Approximate values: calculated results with some random noise added.

In the approximate r²SCAN description of Pd migration by the vacancy mechanism in Ni (Fm-3m, fcc, on Ni's site, paired with a vacancy of Ni), the migration barrier (in all three dimensions) is 0.96 eV.
Approximate r²SCAN | interstitial Na at the Ge/Si0.25Ge0.75(001) interface (at a coverage of 1.59 × 10¹⁴ atoms cm⁻²) (remark: the alloy is an ordered stand-in) | energy relative to the main interface site (as an interstitial, in the interface) | about 0.00 eV
Property: shift of the electron barrier; system: the gallium dopant replacing silicon at site 3 of atomic plane 5 (coordinated by 4 Si) at the interface between silicon and amorphous Ti0.50Si0.50, sample 8; approximate HSE06 + spin-orbit coupling value: about 1.2 eV.
In the approximate r²SCAN description of diffusion of titanium-site scandium via titanium vacancies in anatase titanium dioxide (charge state -5) (remark: The guest and the vacancy have formal charges of one sign, so they may repel, and be kept together only by the definition), the top of the highest hop in which the guest moves is about 2.47 eV.
If you need the segregation energy (from the interior of In0.5Ga0.5As) for B in place of Al, Ga or In at the interface of In0.5Al0.5As on In0.5Ga0.5As(001) (1.44×10¹⁴ per cm²), approximate r²SCAN gives about 0.01 eV.
The approximate HSE06 functional places the segregation energy (from the interior of GaAs) for Si incorporated on Al or Ga sites at the AlAs/GaAs(001) heterojunction interface (at a coverage of 1.56 × 10¹⁴ atoms cm⁻²) at about 0.00 eV.
Using approximate r²SCAN+rVV10 with HSE06 band edges, we find that the valence offset (film less substrate) for orthorhombic InGaN2(100) [wurtzite (11-20)] with a rhombohedral SrCN2(01-12) overlayer is -0.2 eV.
Within approximate r²SCAN+rVV10, the work of separation for Im-3m Fe(100) on Fm-3m SrTe(100) (remark: this method failed a lab check: work of separation) comes to about 0.42 J/m².
The approximate r²SCAN number for the lowest energy found relative to the nearest pair (charge 0, 3.73 Å apart) of C on Ga's site next to C on N's site in wurtzite GaN (P63mc) is 1.11 eV.
